Rough figures, taken from calculations and perturbed at random

The Sr-N pair (Sr_Hf–N_O) in monoclinic HZO (space group Pc, #7) (ordered alloy) was studied in approximate HSE06, where its pair binding energy for N_O•• + Sr_Hf′′ ⇌ (N_O–Sr_Hf)× (energy released on pairing) equals 1.97 eV.
Within approximate HSE06, the Ge-C pair (Ge_Ga–C_O) in monoclinic gallium oxide is found to have a pair binding energy for C_O′′ + Ge_Ga• ⇌ (C_O–Ge_Ga)′ (energy released on pairing) of 1.37 eV.
Within approximate HSE06, the C-P pair (Cᵢ–P_C) in 4H-silicon carbide is found to have a pair binding energy for EF at midgap (energy released on pairing) of -0.1 eV.
Within approximate HSE06, the Si-N pair (Si_Zr–N_O) in m-zirconia (remark: the host may rearrange around N_O(+3)) is found to have a pair binding energy for N_O••• + Si_Zr× ⇌ (N_O–Si_Zr)••• (energy released on pairing) of 2.78 eV.
Within approximate HSE06, the S-Nb pair (S_O–Nb_Hf) in monoclinic hafnium oxide (remark: some electrons of Nb_Hf–S_O(-2) may be the host's own; a level of Nb_Hf–S_O may be missing) is found to have a pair binding energy for Nb_Hf′ + S_O′ ⇌ (Nb_Hf–S_O)′′ (energy released on pairing) of 0.55 eV.
Within approximate HSE06, the Li-Fe pair (Li_Ga–Fe_Ga) in wurtzite gallium nitride (space group P6₃mc, #186) is found to have a pair binding energy for Fe_Ga× + Li_Ga• ⇌ (Fe_Ga–Li_Ga)• (energy released on pairing) of 0.33 eV.
The Si-Ca pair (Si_Al–Ca_Al) in sapphire (alumina) was studied in approximate HSE06, where its pair binding energy for neutral defects (energy released on pairing) equals 7.29 eV.
Within approximate HSE06, the Si-Cu pair (Si_As–Cu_Ga) in zinc-blende gallium arsenide (remark: Cu_Ga–Si_As can rearrange into a lower defect) is found to have a pair binding energy for EF at the VBM (energy released on pairing) of 0.6 eV.
Within approximate HSE06, F on S's site next to W on Mo's site in 2H-MoS2 (space group P63/mmc) is found to have a pair binding energy for EF at the VBM (energy released on pairing) of -0.14 eV.
Within approximate HSE06, the Ge-Ge pair (Ge_C–Ge_C) in diamond (carbon) is found to have a pair binding energy for EF at the CBM (energy released on pairing) of -2.43 eV.